According to an ML model of a dielectric-dependent hybrid + SOC, PbTiO3/Sr0.5Pb0.5SnO3 on KTaO3(001) (remark: this method failed a lab check) has a valence band lineup (PbTiO3 measured from Sr0.5Pb0.5SnO3) of 0.6 eV. According to an ML model of a dielectric-dependent hybrid + SOC, the β-AlGaO3–β-(Al0.75In0.25)2O3 heterointerface, pseudomorphic on β-Ga2O3(010) (remark: this method failed a lab check) has a valence band lineup (β-AlGaO3 measured from β-Al1.5In0.5O3) of 0.2 eV. At the ML model of a dielectric-dependent hybrid + SOC level, the CaHfO3–PbHfO3 heterointerface, pseudomorphic on La0.5Bi0.5ScO3(001) (remark: this method failed a lab check) shows a valence band lineup (CaHfO3 measured from PbHfO3) of -1.2 eV. According to an ML model of a dielectric-dependent hybrid + SOC, the β-AlIn0.5Ga0.5O3–β-(Al0.375Ga0.625)2O3 heterointerface, pseudomorphic on β-Al0.75In0.5Ga0.75O3(010) (remark: this method failed a lab check) has a valence band lineup (β-AlIn0.5Ga0.5O3 measured from β-Al0.75Ga1.25O3) of -0.1 eV. At the ML model of a dielectric-dependent hybrid + SOC level, the β-(Al0.375Ga0.625)2O3–β-AlGaO3 heterointerface, pseudomorphic on β-Al1.5In0.5O3(001) (remark: this method failed a lab check) shows a valence band lineup (β-Al0.75Ga1.25O3 measured from β-AlGaO3) of 0.1 eV. At the ML model of a dielectric-dependent hybrid + SOC level, the BaZr0.75Ti0.25O3–KTa0.25Nb0.75O3 heterointerface, pseudomorphic on GdScO3(001) (remark: this method failed a lab check) shows a valence band lineup (BaZr0.75Ti0.25O3 measured from KTa0.25Nb0.75O3) of -0.1 eV. At the ML model of a dielectric-dependent hybrid + SOC level, the Na0.5Ag0.5SbO3–BiAl0.25Sc0.75O3 heterointerface, pseudomorphic on LaGa0.5Sc0.5O3(001) (remark: this method failed a lab check) shows a valence band lineup (Na0.5Ag0.5SbO3 measured from BiAl0.25Sc0.75O3) of -0.3 eV. According to an ML model of a dielectric-dependent hybrid + SOC, the LaScO3–PbHf0.5Ti0.5O3 heterointerface, pseudomorphic on KTaO3(001) (remark: this method failed a lab check) has a valence band lineup (LaScO3 measured from PbHf0.5Ti0.5O3) of -1.0 eV.